At the ML model of a learned potential level, amorphous Ga43Sr30Mg27 oxide shows a volumetric mass density of 4.01 g cm⁻³.

According to an ML model of a learned potential, a-Sr0.5Si0.3Mg0.2O1.3 has a volumetric mass density of 3.74 g cm⁻³.

At the ML model of a learned potential level, a-Al0.45Si0.41Y0.14O1.71 shows a volumetric mass density of 2.93 g cm⁻³.

At the ML model of a learned potential level, a-Se0.46As0.44Ge0.1 shows a volumetric mass density of 4.25 g cm⁻³.